Surrogate-model predictions

interface between Ca(001) and trigonal boria-structured B$_2$O$_3$(01$\bar{1}$1)
functional: estimated r²SCAN+rVV10
remark: this method failed a lab check: a work of adhesion's change between two substrates
work of separation: 0.79 J/m²

P21/c Ba3As14(010) on P-3m1 Ba3MgNb2O9(11-20)
functional: estimated r²SCAN+rVV10
work of separation: 0.95 J/m²

tetragonal CuAlSe$_2$(110)/monoclinic Zn$_2$V$_2$O$_7$(021) stack
functional: estimated r²SCAN+rVV10
work of separation: 0.92 J/m²

Pnma Co2Si(001) on P21/m Pt6Si5(001)
functional: estimated r²SCAN+rVV10
work of separation: 3.62 J/m²